Output of a DFT surrogate (not simulated directly).

Q: What does ML-r2SCAN+rVV10 give for BaMgS2 (barium magnesium sulfide) in P2_1/c?
A: The valence-band hole effective mass is 1.18 m_e.

Task: estimate the ML-r2SCAN+rVV10 result for Ag3NbS2Se2 in P-4.
Answer: valence-band hole effective mass 0.82 m_e

Task: estimate the ML-DFT (r2SCAN) result for Ra2CuScO4 (radium copper scandium oxide) in P4/mmm.
Answer: valence-band hole effective mass 3.7 m_e

Task: estimate the ML-r2SCAN+rVV10 result for MnAlBr4 (manganese aluminum bromide) in P-1.
Answer: valence-band hole effective mass 4.9 m_e

Task: estimate the ML-r2SCAN+rVV10 result for C8H5BrO3 in P2_1/c.
Answer: valence-band hole effective mass 5.6 m_e

Q: What does ML-r2SCAN+rVV10 give for Si16H24O6 in P-1?
A: The valence-band hole effective mass is 2.88 m_e.

Task: estimate the ML-r2SCAN+rVV10 result for AgAlGeSe4 in P2_1/m.
Answer: valence-band hole effective mass 0.86 m_e

Task: estimate the ML-r2SCAN+rVV10 result for Mg2TeSe in I-42d.
Answer: valence-band hole effective mass 1.21 m_e

Q: What does ML-r2SCAN+U give for Cu3MgMn4O12 (copper magnesium manganese oxide) in Im-3?
A: The valence-band hole effective mass is 2.08 m_e.

Task: estimate the ML-DFT (r2SCAN) result for Mg3B7O13Br in Amm2.
Answer: valence-band hole effective mass 6.1 m_e

Task: estimate the ML-r2SCAN+rVV10 result for Sr2Mn2Bi2O (strontium manganese bismuth oxide) in P6_3/mmc.
Answer: valence-band hole effective mass 0.47 m_e

Q: What does ML-r2SCAN+U give for CsNaWF6 (cesium sodium tungsten fluoride) in P-31c?
A: The valence-band hole effective mass is 28.3 m_e.

Q: What does ML-DFT (r2SCAN) give for RbCr3Te3 (rubidium chromium telluride) in P6_3/m?
A: The valence-band hole effective mass is 3.8 m_e.

Task: estimate the ML-r2SCAN+U result for AgCoPO4 in I-4.
Answer: valence-band hole effective mass 4.7 m_e

Q: What does ML-DFT (r2SCAN) give for BeMnB4S8 in R3m?
A: The valence-band hole effective mass is 2.60 m_e.

Q: What does ML-r2SCAN+rVV10 give for C3H6K2N10O4 in P-1?
A: The valence-band hole effective mass is 14.9 m_e.

Task: estimate the ML-r2SCAN+rVV10 result for Sr5As3F in I4/mcm.
Answer: valence-band hole effective mass 0.56 m_e

Task: estimate the ML-DFT (r2SCAN) result for Li2CeZnBi6Se13 in C2/c.
Answer: valence-band hole effective mass 0.99 m_e

Q: What does ML-DFT (r2SCAN) give for LuBi3(BO3)4 in P-1?
A: The valence-band hole effective mass is 2.70 m_e.

Task: estimate the ML-r2SCAN+U result for In2ZnMnO6 (indium zinc manganese oxide) in C2/m.
Answer: valence-band hole effective mass 2.63 m_e

Q: What does ML-DFT (r2SCAN) give for AgTiNbO5 in Pnma?
A: The valence-band hole effective mass is 7.2 m_e.

Q: What does ML-r2SCAN+rVV10 give for In8AsP7 in F-43m?
A: The valence-band hole effective mass is 0.53 m_e.

Q: What does ML-r2SCAN+rVV10 give for Ba3UO6 (barium uranium oxide) in R-3?
A: The valence-band hole effective mass is 4.9 m_e.

Q: What does ML-r2SCAN+rVV10 give for Fr2RbLuCl6 (francium rubidium lutetium chloride) in Fm-3m?
A: The valence-band hole effective mass is 3.4 m_e.

Task: estimate the ML-r2SCAN+U result for Ca2TiPdO5 in Cmc21.
Answer: valence-band hole effective mass 3.4 m_e

Task: estimate the ML-r2SCAN+rVV10 result for RhSbS4 in C2/m.
Answer: valence-band hole effective mass 1.00 m_e

Q: What does ML-HSE06 with spin-orbit coupling where it matters, averaged at 300 K, over all directions give for Cu2CdGeSeS3 in Cm (carriers: holes)?
A: The avg. mh* at the HSE06 level is 0.80 m_e.

Task: estimate the ML-DFT (r2SCAN) result for Ca3Al4In2O12 (calcium aluminum indium oxide) in P2_1/c.
Answer: valence-band hole effective mass 7.5 m_e

Q: What does ML-DFT (r2SCAN) give for Na2MnIn2S6 (sodium manganese indium sulfide) in C2/m?
A: The valence-band hole effective mass is 1.26 m_e.

Task: estimate the ML-r2SCAN+rVV10 result for Sn6TeSe3S2 in P2_1.
Answer: valence-band hole effective mass 0.42 m_e

Q: What does ML-r2SCAN+U give for Cd2CoVO6 (cadmium cobalt vanadium oxide) in P2_1/m?
A: The valence-band hole effective mass is 2.78 m_e.

Task: estimate the ML-r2SCAN+rVV10 result for K2RbTl2Cl9 (potassium rubidium thallium chloride) in P6_3mc.
Answer: valence-band hole effective mass 3.15 m_e